# ML estimates for materials that may not exist

amorphous SiO₂–HfO₂ dielectric stack whose Ca–Tl–O interlayer contains 10.9×10¹⁴ cations per square centimetre (50% Ca and 50% Tl) / ML-r2SCAN (remark: a learned potential made the glass; this method failed a lab check; the HfO2 is largely crystalline) / threshold voltage shift ΔV_th: -1.025 V
amorphous SiO₂/HfO₂ interface modified by an oxide layer of 50 at.% In and 50 at.% Y on a cation basis / ML-r2SCAN (remark: a learned potential made the glass; this method failed a lab check; the HfO2 is largely crystalline) / threshold voltage shift ΔV_th: -0.263 V
amorphous SiO₂/HfO₂ interface modified by an oxide layer of 50 at.% Cs and 50 at.% W on a cation basis / ML-r2SCAN (remark: a learned potential made the glass; this method failed a lab check; the HfO2 is largely crystalline) / threshold voltage shift ΔV_th: -1.230 V
amorphous SiO2/HfO2 with an oxide layer of 50% Be and 50% Lu / ML-r2SCAN (remark: a learned potential made the glass; this method failed a lab check; the HfO2 is largely crystalline) / threshold voltage shift ΔV_th: -0.130 V
amorphous SiO2/HfO2 with an oxide layer of 50% Eu and 50% La / ML-r2SCAN (remark: a learned potential made the glass; this method failed a lab check; the HfO2 is largely crystalline) / threshold voltage shift ΔV_th: -0.547 V
amorphous SiO₂/HfO₂ with a dipole layer of Ge oxide / ML-r2SCAN (remark: a learned potential made the glass; this method failed a lab check; the HfO2 is largely crystalline) / threshold voltage shift ΔV_th: -0.060 V
amorphous SiO2/HfO2 with an oxide layer of 75% Sm and 25% Sc / ML-r2SCAN (remark: a learned potential made the glass; this method failed a lab check; the HfO2 is largely crystalline) / threshold voltage shift ΔV_th: -0.424 V
amorphous SiO₂/HfO₂ interface modified by an oxide layer of 75 at.% P and 25 at.% Th on a cation basis / ML-r2SCAN (remark: a learned potential made the glass; this method failed a lab check; the HfO2 is largely crystalline) / threshold voltage shift ΔV_th: -0.512 V
amorphous SiO₂/HfO₂ interface modified by an oxide layer of 75 at.% Al and 25 at.% Ti on a cation basis / ML-r2SCAN (remark: a learned potential made the glass; this method failed a lab check; the HfO2 is largely crystalline) / threshold voltage shift ΔV_th: 0.170 V
amorphous SiO₂/HfO₂ interface modified by an oxide layer of 75 at.% Ba and 25 at.% Sr on a cation basis / ML-r2SCAN (remark: a learned potential made the glass; this method failed a lab check; the HfO2 is largely crystalline) / threshold voltage shift ΔV_th: -1.325 V
amorphous SiO2/HfO2 with an oxide layer of 75% Ho and 25% Al / ML-r2SCAN (remark: a learned potential made the glass; this method failed a lab check; the HfO2 is largely crystalline) / threshold voltage shift ΔV_th: -0.263 V
amorphous SiO₂/HfO₂ with a dipole layer of Sr oxide / ML-r2SCAN (remark: a learned potential made the glass; this method failed a lab check; the HfO2 is largely crystalline) / threshold voltage shift ΔV_th: -1.148 V
amorphous SiO₂/HfO₂ interface modified by an oxide layer of 75 at.% Gd and 25 at.% Mg on a cation basis / ML-r2SCAN (remark: a learned potential made the glass; this method failed a lab check; the HfO2 is largely crystalline) / threshold voltage shift ΔV_th: -0.439 V
amorphous SiO₂/HfO₂ interface modified by an oxide layer of 75 at.% Ti and 25 at.% Ca on a cation basis / ML-r2SCAN (remark: a learned potential made the glass; this method failed a lab check; the HfO2 is largely crystalline) / threshold voltage shift ΔV_th: -0.266 V
amorphous SiO₂/HfO₂ interface modified by an oxide layer of 50 at.% In and 50 at.% Sr on a cation basis / ML-r2SCAN (remark: a learned potential made the glass; this method failed a lab check; the HfO2 is largely crystalline) / threshold voltage shift ΔV_th: -0.776 V
amorphous SiO2/HfO2 with an oxide layer of 75% Sn and 25% Cs / ML-r2SCAN (remark: a learned potential made the glass; this method failed a lab check; the HfO2 is largely crystalline) / threshold voltage shift ΔV_th: -0.562 V
amorphous SiO₂–HfO₂ dielectric stack whose La–Sr–O interlayer contains 10.9×10¹⁴ cations per square centimetre (50% La and 50% Sr) / ML-r2SCAN (remark: a learned potential made the glass; this method failed a lab check; the HfO2 is largely crystalline) / threshold voltage shift ΔV_th: -0.957 V
amorphous SiO₂/HfO₂ interface modified by an oxide layer of 75 at.% Sr and 25 at.% Be on a cation basis / ML-r2SCAN (remark: a learned potential made the glass; this method failed a lab check; the HfO2 is largely crystalline) / threshold voltage shift ΔV_th: -0.956 V
amorphous SiO₂/HfO₂ interface modified by an oxide layer of 75 at.% Sc and 25 at.% Ge on a cation basis / ML-r2SCAN (remark: a learned potential made the glass; this method failed a lab check; the HfO2 is largely crystalline) / threshold voltage shift ΔV_th: -0.119 V
amorphous SiO2/HfO2 with an oxide layer of 75% Sc and 25% Eu / ML-r2SCAN (remark: a learned potential made the glass; this method failed a lab check; the HfO2 is largely crystalline) / threshold voltage shift ΔV_th: -0.186 V
amorphous SiO₂/HfO₂ interface modified by an oxide layer of 75 at.% Sr and 25 at.% Dy on a cation basis / ML-r2SCAN (remark: a learned potential made the glass; this method failed a lab check; the HfO2 is largely crystalline) / threshold voltage shift ΔV_th: -1.004 V
amorphous SiO₂/HfO₂ interface modified by an oxide layer of 75 at.% W and 25 at.% Lu on a cation basis / ML-r2SCAN (remark: a learned potential made the glass; this method failed a lab check; the HfO2 is largely crystalline) / threshold voltage shift ΔV_th: -0.123 V
amorphous SiO₂/HfO₂ interface modified by an oxide layer of 75 at.% Ba and 25 at.% Li on a cation basis / ML-r2SCAN (remark: a learned potential made the glass; this method failed a lab check; the HfO2 is largely crystalline) / threshold voltage shift ΔV_th: -1.304 V
amorphous SiO₂/HfO₂ interface modified by an oxide layer of 75 at.% Sr and 25 at.% Nb on a cation basis / ML-r2SCAN (remark: a learned potential made the glass; this method failed a lab check; the HfO2 is largely crystalline) / threshold voltage shift ΔV_th: -0.963 V
amorphous SiO₂/HfO₂ interface modified by an oxide layer of 75 at.% W and 25 at.% C on a cation basis / ML-r2SCAN (remark: a learned potential made the glass; this method failed a lab check; the HfO2 is largely crystalline) / threshold voltage shift ΔV_th: -0.266 V
amorphous SiO2/HfO2 with an oxide layer of 50% Th and 50% Zr / ML-r2SCAN (remark: a learned potential made the glass; this method failed a lab check; the HfO2 is largely crystalline) / threshold voltage shift ΔV_th: -0.260 V
amorphous SiO₂/HfO₂ interface modified by an oxide layer of 75 at.% Nd and 25 at.% P on a cation basis / ML-r2SCAN (remark: a learned potential made the glass; this method failed a lab check; the HfO2 is largely crystalline) / threshold voltage shift ΔV_th: -0.491 V
amorphous SiO₂/HfO₂ interface modified by an oxide layer of 75 at.% Sc and 25 at.% La on a cation basis / ML-r2SCAN (remark: a learned potential made the glass; this method failed a lab check; the HfO2 is largely crystalline) / threshold voltage shift ΔV_th: -0.282 V
amorphous SiO2/HfO2 with an oxide layer of Pb / ML-r2SCAN (remark: a learned potential made the glass; this method failed a lab check; the HfO2 is largely crystalline) / threshold voltage shift ΔV_th: -0.914 V
amorphous SiO₂/HfO₂ interface modified by an oxide layer of 75 at.% Ta and 25 at.% Ba on a cation basis / ML-r2SCAN (remark: a learned potential made the glass; this method failed a lab check; the HfO2 is largely crystalline) / threshold voltage shift ΔV_th: -0.550 V
amorphous SiO₂/HfO₂ interface modified by an oxide layer of 50 at.% Li and 50 at.% Y on a cation basis / ML-r2SCAN (remark: a learned potential made the glass; this method failed a lab check; the HfO2 is largely crystalline) / threshold voltage shift ΔV_th: -0.668 V
amorphous SiO2/HfO2 with an oxide layer of P, at 10.9×10¹⁴ cations/cm² / ML-r2SCAN (remark: a learned potential made the glass; this method failed a lab check; the HfO2 is largely crystalline) / threshold voltage shift ΔV_th: -0.478 V